Estimates from a network trained on simulations.

At the ML-r2SCAN+D3 level, amorphous Ge20Sb16Si22Se21Te21 (remark: a learned potential made the glass) shows an energy of formation of 0.0 eV per atom.
At the ML-r2SCAN+D3 level, non-crystalline gallium-germanium-selenium-sulfur (20 at.% Ga, 12 at.% Ge, 46 at.% Se and 22 at.% S) (remark: a learned potential made the glass) shows an energy of formation of -0.4 eV per atom.
At the ML-r2SCAN level, non-crystalline Si₂₇.₁Ta₃.₉Ti₁.₆O₆₇.₃ (remark: a learned potential made the glass) shows an energy of formation of -2.9 eV per atom.
At the ML-r2SCAN level, non-crystalline Ti₁₆.₉La₁₀.₉Si₇.₄O₆₄.₉ (remark: a learned potential made the glass) shows an energy of formation of -3.2 eV per atom.
According to ML-r2SCAN+D3, non-crystalline silicon-antimony-selenium (14 at.% Si, 12 at.% Sb and 74 at.% Se) (remark: a learned potential made the glass) has an energy of formation of -0.2 eV per atom.
According to ML-r2SCAN+D3, non-crystalline germanium-arsenic-tellurium (10 at.% Ge, 26 at.% As and 64 at.% Te) (remark: a learned potential made the glass) has an energy of formation of 0.1 eV per atom.
According to ML-r2SCAN+D3, non-crystalline germanium-tellurium-sulfur (26 at.% Ge, 13 at.% Te and 61 at.% S) (remark: a learned potential made the glass) has an energy of formation of -0.2 eV per atom.
According to ML-r2SCAN, non-crystalline Al₁₆Ta₁₅.₇Y₆.₅O₃₉.₆N₂₂.₃ (remark: a learned potential made the glass) has an energy of formation of -2.4 eV per atom.
According to ML-r2SCAN+D3, amorphous Sb19Ge8S73 (remark: a learned potential made the glass) has an energy of formation of -0.1 eV per atom.
According to ML-r2SCAN+D3, non-crystalline germanium-silicon-selenium-sulfur (16 at.% Ge, 14 at.% Si, 65 at.% Se and 5 at.% S) (remark: a learned potential made the glass) has an energy of formation of -0.3 eV per atom.
According to ML-r2SCAN, amorphous Si49Al24Sc16Y11 oxynitride with 26% N (remark: a learned potential made the glass) has an energy of formation of -2.6 eV per atom.
At the ML-r2SCAN level, non-crystalline Y₂₂.₈Ga₁₇.₂O₆₀ (remark: a learned potential made the glass) shows an energy of formation of -3.0 eV per atom.
At the ML-r2SCAN level, non-crystalline La₁₈.₁Si₁₄.₃Mg₉.₇O₄₂.₂N₁₅.₆ (remark: a learned potential made the glass) shows an energy of formation of -2.7 eV per atom.
According to ML-r2SCAN+D3, non-crystalline arsenic-tellurium-selenium-sulfur (24 at.% As, 7 at.% Te, 61 at.% Se and 8 at.% S) (remark: a learned potential made the glass) has an energy of formation of 0.0 eV per atom.
At the ML-r2SCAN+D3 level, non-crystalline gallium-germanium-arsenic-sulfur (25 at.% Ga, 17 at.% Ge, 15 at.% As and 43 at.% S) (remark: a learned potential made the glass) shows an energy of formation of -0.4 eV per atom.
At the ML-r2SCAN level, amorphous Sb70La24Y6 oxynitride with 27% N (remark: a learned potential made the glass) shows an energy of formation of -1.8 eV per atom.
At the ML-r2SCAN level, amorphous Si68Ti23Sr9 oxide (remark: a learned potential made the glass) shows an energy of formation of -3.0 eV per atom.
At the ML-r2SCAN level, amorphous Sb75Y25 oxide (remark: a learned potential made the glass) shows an energy of formation of -2.2 eV per atom.
According to ML-r2SCAN, non-crystalline Al₁₃.₂Sc₁₀.₅Y₉.₃Si₅.₈O₆₁.₂ (remark: a learned potential made the glass) has an energy of formation of -3.4 eV per atom.
According to ML-r2SCAN, non-crystalline Y₁₆.₈Al₁₁.₈Si₉.₅O₆₁.₉ (remark: a learned potential made the glass) has an energy of formation of -3.4 eV per atom.
At the ML-r2SCAN+D3 level, non-crystalline gallium-germanium-antimony-selenium (13 at.% Ga, 12 at.% Ge, 25 at.% Sb and 50 at.% Se) (remark: a learned potential made the glass) shows an energy of formation of -0.3 eV per atom.
According to ML-r2SCAN, amorphous Sr41Al27As16Sc16 oxide (remark: a learned potential made the glass) has an energy of formation of -3.1 eV per atom.
According to ML-r2SCAN, non-crystalline Si₂₄.₄Y₁₃.₇O₄₇N₁₄.₉ (remark: a learned potential made the glass) has an energy of formation of -2.7 eV per atom.
At the ML-r2SCAN level, non-crystalline Si₂₅.₅Y₅.₉Al₃.₅O₆₅.₁ (remark: a learned potential made the glass) shows an energy of formation of -3.1 eV per atom.
At the ML-r2SCAN level, non-crystalline La₁₂.₉Si₁₀.₃Mg₇.₆Ti₇.₂O₆₂ (remark: a learned potential made the glass) shows an energy of formation of -3.3 eV per atom.
At the ML-r2SCAN+D3 level, non-crystalline arsenic-antimony-selenium-sulfur (8 at.% As, 9 at.% Sb, 73 at.% Se and 10 at.% S) (remark: a learned potential made the glass) shows an energy of formation of 0.0 eV per atom.
At the ML-r2SCAN+D3 level, non-crystalline germanium-silicon-antimony-selenium (28 at.% Ge, 23 at.% Si, 16 at.% Sb and 33 at.% Se) (remark: a learned potential made the glass) shows an energy of formation of -0.1 eV per atom.
At the ML-r2SCAN level, amorphous Se83La17 oxide (remark: a learned potential made the glass) shows an energy of formation of -1.8 eV per atom.
According to ML-r2SCAN, non-crystalline Mg₂₈.₄Al₉.₃Si₆.₇O₅₅.₇ (remark: a learned potential made the glass) has an energy of formation of -2.9 eV per atom.
At the ML-r2SCAN level, non-crystalline Mg₁₇.₈Ta₁₂Sc₈.₉O₆₁.₂ (remark: a learned potential made the glass) shows an energy of formation of -3.1 eV per atom.
According to ML-r2SCAN, non-crystalline Ta₁₆Si₁₄.₇O₆₉.₃ (remark: a learned potential made the glass) has an energy of formation of -2.9 eV per atom.
According to ML-r2SCAN+D3, amorphous As18Si9Te57Se16 (remark: a learned potential made the glass) has an energy of formation of 0.0 eV per atom.